# Properties predicted by machine learning for possibly hypothetical materials (not simulated directly)

crystal & functional & remark & ρ [g cm⁻³] \\
\hline
amorphous Sb12Te79Se9 & ML-r2SCAN+rVV10 & a learned potential made the glass & 5.7 \\
melt-quenched amorphous Te$_{37}$Se$_{36}$Ge$_{15}$In$_{12}$ & ML-r2SCAN+rVV10 & a learned potential made the glass & 5.2 \\
melt-quenched amorphous HfO$_2$-Al$_2$O$_3$-Y$_2$O$_3$ (molar ratio 60.1:21.7:18.2) & ML-r2SCAN+rVV10 & a learned potential made the glass & 6.7 \\
melt-quenched amorphous ZnO-WO$_3$-Ga$_2$O$_3$-MgO (molar ratio 74.9:18.5:2.6:4.1) & ML-r2SCAN+rVV10 & a learned potential made the glass & 5.9 \\
melt-quenched amorphous Hf$_{0.76}$Ga$_{0.16}$Mg$_{0.08}$O$_{0.96}$N$_{0.59}$ & ML-r2SCAN+rVV10 & a learned potential made the glass & 9.0 \\
a-Hf$_{30}$Ni$_{70}$ & ML-DFT (r2SCAN) & a learned potential made the glass & 11.7 \\
amorphous Ge35Co23Sn6Se36 & ML-r2SCAN+rVV10 & a learned potential made the glass & 5.6 \\
melt-quenched amorphous In$_{45}$S$_{26}$Te$_{17}$Se$_{12}$ & ML-r2SCAN+rVV10 & a learned potential made the glass & 5.3 \\
melt-quenched amorphous P$_{70}$Al$_{23}$C$_7$ & ML-DFT (r2SCAN) & a learned potential made the glass & 3.2 \\
melt-quenched amorphous La$_2$O$_3$-HfO$_2$-SiO$_2$ (molar ratio 41.8:36.9:21.3) & ML-r2SCAN+rVV10 & a learned potential made the glass & 6.6 \\
amorphous Sn72Ga17W11 oxide & ML-r2SCAN+rVV10 & a learned potential made the glass & 6.4 \\
melt-quenched amorphous SiO$_2$-CaO-TiO$_2$-P$_2$O$_5$ (molar ratio 72.2:17.5:7.2:3.1) & ML-r2SCAN+rVV10 & a learned potential made the glass & 2.5 \\